Rough figures, taken from calculations and perturbed at random

approximate HSE06 gives the Y_Hf substitutional defect next to a vacancy left by a missing O atom in polar orthorhombic HfO2 (space group Pca21) an energy released by the reaction Y_Hf(-1) + v_O(+1) → Y_Hf–v_O(0) of 0.68 eV.